compound; symmetry; method; E_coh (SOC) [eV per atom]
FrReOCl4; C2/m; ML-r²SCAN+rVV10; 3.94
LaAuNi; #71; ML-r2SCAN; 4.54
Cu5Ir; #5; ML-r2SCAN; 4.26
Tl2PtS2; #55; ML-r2SCAN; 3.25
MnPd14As; #123; ML-r2SCAN; 4.18
NbVCoPt; Pmmm; ML-r2SCAN; 5.57
BiSe; P-3m1; ML-r²SCAN+rVV10; 2.57
Ba5Al; #12; ML-r2SCAN; 2.33
TaPdGa; #74; ML-r2SCAN; 5.20
Fr3Mg8Al4Au3; #57; ML-r2SCAN; 2.45
SrPt(SeO4)2; #12; ML-r2SCAN; 4.01
Ba3ZnPt; #12; ML-r2SCAN; 3.01
ZnHf3Rh4; R-3m; ML-r2SCAN; 5.97
La3NiBi; #123; ML-r²SCAN+rVV10; 4.43
Hf6Nb4Bi3Sb3; #4; ML-r2SCAN; 5.01
Sr2IrC2; P-3m1; ML-r2SCAN; 5.39